Values estimated by a neural network for possibly hypothetical materials (not simulated directly):

- NbBO4 (100) grown on ferroelectric orthorhombic HfO2 (110): ML-r²SCAN+rVV10 (remark: this method failed a lab check) interfacial work of separation 1.7 J/m2